Values estimated by a neural network for materials that may not exist:

ML-r²SCAN + SOC run on Bi2Sn2O5 in P21 finished: valence-band spin splitting Δv = 2.91 meV
ML-r2SCAN run on TiPt₅Si in No. 123 finished: resistivity–mean free path product along the worst axis = 43.8 ×10⁻¹⁶ Ω m²
ML-r²SCAN+rVV10 run on BaMg₂As₂(0001) covered by Ta₃Al₂C(100) finished: minimum interfacial distance = 2.18 Å
ML-r2SCAN run on Sr₂Ag₄AlGa₃ in No. 115 finished: resistivity–mean free path product along the worst axis = 23.6 ×10⁻¹⁶ Ω m²
ML-r²SCAN+rVV10 run on I4/mmm La2BiO2(101) on I41md NbAs(001) finished: minimum interfacial distance = 2.09 Å
ML-r²SCAN+rVV10 shifted to the HSE06 gap run on Ge₇HClKBrO₄ in No. 14 finished: direct absorption edge (α = 10 μm⁻¹) = 2.85 eV
ML-r²SCAN + SOC run on Na₉CaZnAgTe₃Cl₂₆ in No. 164 finished: k-linear conduction-band spin-splitting coefficient = 0.0000 eV Å
ML-r2SCAN run on Rh₂RuAu₃ in No. 123 finished: root mean square (RMS) electron velocity on the Fermi surface = 4.39 ×10⁵ m/s